Surrogate-model predictions for known or invented materials (not simulated directly):

* interface between Al(111) and zircon-structured YVO4(110): ML-r2SCAN+rVV10 with HSE06 band edges electron barrier 0.27 eV
* magnesium phosphide Mg5P8 [C2/m], (100) surface: an ML model of the study of adsorption in HSE06+D4 (starting from r2SCAN's structures) adsorption energy of CO by HSE06+D4 -0.52 eV
* amorphous La33Si28Zr25Hf14 oxide: ML-r2SCAN+rVV10 (remark: a learned potential made the glass) density 5.53 g/cm³
* C10H12Br4O5Te [P1]: ML-r2SCAN+rVV10 hole mass 4.9 m_e
* Ru4RhGa5 [P4/mmm], (101) surface: ML-r2SCAN meta-GGA surface energy 2.06 J/m2
* Al0.875Ga0.125As0.5625P0.4375–In0.25Al0.5625Ga0.1875As0.3125P0.6875 heterointerface, (001) orientation, at the in-plane lattice constant of InP: ML-HSE06 with spin–orbit coupling (remark: this method failed a lab check) electron barrier from the first layer into the second 0.13 eV
* NdOBr(001)/AlInP2(112) [zincblende (110)] heterostructure, lattice match 4: ML-r2SCAN+rVV10 with HSE06 band edges (remark: 4f levels left out) valence offset (film less substrate) -2.00 eV
* NaCuO2 (sodium cuprate(III)) [C2/m], (001) surface: ML-r2SCAN meta-GGA ionization potential 3.77 eV
* TiSbS4 [P2/m], (110) surface: ML-r2SCAN meta-GGA adsorption energy of H by r2SCAN -0.34 eV
* Ta-Mn-Ru compound TaMn8Ru3 [P3m1], (11-22) surface: ML-r2SCAN+rVV10 work function 4.26 eV
* arsenopyrite (iron sulfarsenide), neutral missing arsenic atom, μ_As at the As-rich limit: ML-r2SCAN+rVV10 formation energy 2.81 eV
* yttrium cobalt titanium oxide YCoTiO5 [Pbam]: ML-r2SCAN meta-GGA static dielectric constant 18.9
* KTaO3–LaScO3 heterointerface, (001) orientation, at the in-plane lattice constant of LaGaO3: an ML model of a dielectric-dependent hybrid with spin–orbit coupling (remark: this method failed a lab check) hole barrier from the first layer into the second -0.30 eV
* NiSi3P4(100) contacted by In(001): ML-r2SCAN+rVV10 with HSE06 band edges (remark: this method failed a lab check) electron barrier 0.58 eV
* interface between Cr(110) and rhombohedral MoB2-structured MoB2(10−14): ML-r2SCAN+rVV10 (remark: this method failed a lab check) work of separation 4.17 J/m²
* Ge–Ge0.1875Si0.8125 heterointerface, (001) orientation, at the in-plane lattice constant of ZnSe: ML-HSE06 with spin–orbit coupling (remark: this method failed a lab check) electron barrier from the first layer into the second -0.51 eV